Machine-learning estimates, not calculations

{"compound": "R3m BaTiO3(11-20) on Pm-3m RbGeI3(100)", "method": "ML-r2SCAN+rVV10", "interfacial work of separation [J/m²]": 0.5}
{"compound": "Ta-terminated Ta2N (0001) with a Mg (0001) overlayer", "method": "ML-r2SCAN+rVV10", "remark": "this method has passed no lab check, and failed one on pairs that react", "interfacial work of separation [J/m²]": 3.1}
{"compound": "trigonal Tm2O2S (0001) on top of rhombohedral KLaO2 (0001)", "method": "ML-r2SCAN+rVV10", "interfacial work of separation [J/m²]": 0.4}
{"compound": "cubic CaO (100) on top of rhombohedral BaGeF6 (01-12)", "method": "ML-r2SCAN+rVV10", "interfacial work of separation [J/m²]": 0.5}